Output of a DFT surrogate for materials that may not exist (not first-principles results).

ML-r2SCAN meta-GGA run on Na2Ag3Te2F (C2/m) finished: estimated E_g = 0.8 eV
ML-r2SCAN meta-GGA run on RhPtZn4Si2 (P-6m2) finished: estimated E_g = 0.0 eV